crystalline VPdC₂/a-HfSiO₄ gate stack / ML-r2SCAN (remark: a learned potential made the glass) / unrelaxed work of separation 0.72 J/m²
Sc₃Ti/a-HfSiO₄ gate stack / ML-r2SCAN (remark: a learned potential made the glass) / unrelaxed work of separation 3.68 J/m²
crystalline NbZrC₂/a-HfO₂ gate stack / ML-r2SCAN (remark: a learned potential made the glass) / unrelaxed work of separation 1.71 J/m²
HfSb on amorphous HfSiO4 / ML-r2SCAN (remark: a learned potential made the glass) / unrelaxed work of separation 0.74 J/m²
Sr3Sn on amorphous ZrO2 / ML-r2SCAN (remark: a learned potential made the glass) / unrelaxed work of separation 2.87 J/m²
largely disordered CuNb/a-HfSiO₄ gate stack / ML-r2SCAN (remark: a learned potential made the glass) / unrelaxed work of separation 2.07 J/m²
Co₃Zr/a-ZrO₂ gate stack / ML-r2SCAN (remark: a learned potential made the glass) / unrelaxed work of separation 3.15 J/m²
crystalline TiYN2 on amorphous Al2O3 with 2 O/nm² between them / ML-r2SCAN (remark: a learned potential made the glass) / unrelaxed work of separation 3.39 J/m²